Estimates for ideal, clean interfaces

With surrogate r2SCAN+rVV10, we obtain for Ga(010) on a Mo₂N(001) substrate (remark: this method has passed no lab check, and failed one on pairs that react) a work of separation (WoS) of 2.5 J/m². Calculations on rhombohedral Ti₈C₅(011̄5)/cubic CuI(110) with surrogate r2SCAN+rVV10 (remark: this method failed a lab check: work of separation) yield a work of interfacial separation of 1.5 J/m². With surrogate r2SCAN+rVV10, we obtain for cubic MgAg(100)/orthorhombic W₂C(010) a work of interfacial separation of 3.1 J/m². Calculations on orthorhombic Ag₃Sn(001)/orthorhombic TlF₃(010) with surrogate r2SCAN+rVV10 (remark: this method failed a lab check: work of separation) yield a work of interfacial separation of 2.3 J/m². Calculations on tetragonal Nb₅Si₃(100)/rhombohedral CdCN₂(112̄0) with surrogate r2SCAN+rVV10 (remark: this method failed a lab check: work of separation) yield a work of interfacial separation of 1.9 J/m². Calculations on cubic MgCu₂(111)/trigonal Sc₂C(0001) with surrogate r2SCAN+rVV10 yield a work of interfacial separation of 3.1 J/m². With surrogate r2SCAN+rVV10, we obtain for orthorhombic Co₂Si(100)/orthorhombic HfSi(210) a work of interfacial separation of 4.2 J/m². Calculations on I4/mcm Ta2Si(112) on P63/mmc Na3P(0001) with surrogate r2SCAN+rVV10 (remark: this method failed a lab check: work of separation) yield a work of interfacial separation of 2.1 J/m². With surrogate r2SCAN+rVV10, we obtain for hexagonal Ti₂GaC(0001)/cubic LaMg(110) a work of interfacial separation of 2.7 J/m². Calculations on Co(0001) on LiTaO3(10−10) (lithium niobate structure) with surrogate r2SCAN+rVV10 (remark: this method failed a lab check: a work of adhesion's change between two substrates) yield a work of separation (WoS) of 1.4 J/m². With surrogate r2SCAN+rVV10, we obtain for cubic TaN(100)/cubic NbIr₃(100) a work of interfacial separation of 4.4 J/m². Calculations on cubic HfW₂(111)/cubic GaP(110) with surrogate r2SCAN+rVV10 (remark: this method failed a lab check: work of separation) yield a work of interfacial separation of 3.5 J/m².